Estimates for ideal, clean interfaces

Calculations on TiAl₃(101) on LuNbO₄(010) with ML-r²SCAN+rVV10 (remark: this method failed a lab check: work of separation) yield a work of separation of 1.43 J/m². Calculations on PtGe₂(110) on BeSe(110) with ML-r²SCAN+rVV10 (remark: this method failed a lab check: work of separation) yield a work of separation of 0.39 J/m². Calculations on Rh(111) deposited on C40-type VSi₂(0001) with ML-r²SCAN+rVV10 (remark: this method has passed no lab check, and failed one on pairs that react) yield a work of separation of 4.84 J/m². With ML-r²SCAN+rVV10, we obtain for P4/mbm V3B2(201) on F-43m NbFeSb(110) (remark: this method failed a lab check: work of separation) a work of separation of 4.22 J/m². With ML-r²SCAN+rVV10, we obtain for Ru(0001) on FeBO₃(0001) (remark: this method failed a lab check: work of separation) a work of separation of 1.73 J/m². Calculations on Ti₃Al(20-21) on RbTmO₂(0001) with ML-r²SCAN+rVV10 (remark: this method failed a lab check: work of separation) yield a work of separation of 0.41 J/m². Calculations on Co₂MnSn(111) on TiC(100) with ML-r²SCAN+rVV10 yield a work of separation of 3.53 J/m². With ML-r²SCAN+rVV10, we obtain for P-3m1 Ti2O(0001) on R3c LiNbO3(11-20) (remark: this method failed a lab check: work of separation) a work of separation of 3.86 J/m². With ML-r²SCAN+rVV10, we obtain for TiAl(101) deposited on SnO2-terminated cubic perovskite-type BaSnO₃(001) (remark: this method failed a lab check: a work of adhesion's change between two substrates) a work of separation of 3.13 J/m². With ML-r²SCAN+rVV10, we obtain for I41md NbP(103) on Cmc21 K2Se3(110) (remark: this method failed a lab check: work of separation) a work of separation of 0.89 J/m². Calculations on Cmcm VB(010) on P42/mnm SnO2(101) with ML-r²SCAN+rVV10 (remark: this method failed a lab check: work of separation) yield a work of separation of 3.75 J/m². Calculations on Nb₃B₄(001) on KBrO₃(11-20) with ML-r²SCAN+rVV10 (remark: this method failed a lab check: work of separation) yield a work of separation of 5.56 J/m².